| crystal | space group | case | theory | remark | result |
|---|---|---|---|---|---|
| Fe3SbO6 | #147 | - | ML-r2SCAN+U+rVV10 | - | shear modulus G 25.4 GPa |
| LuPt4Si | #191 | (11-22) face | ML-r²SCAN | - | γ_surf 1.53 J/m² |
| glassy HfO2-Sc2O3-La2O3-Al2O3 (23 mol% Sc2O3, 15.6 mol% La2O3 and 9.6 mol% Al2O3, balance HfO2) | - | - | ML-r2SCAN with HSE06's shift | a learned potential made the glass; this method failed a lab check | predicted Tauc gap 5.51 eV |
| interface between CoAl(110) and anatase-structured TiO2(001) | - | - | ML-r2SCAN+rVV10 with HSE06 band edges | - | n-type SBH 0.17 eV |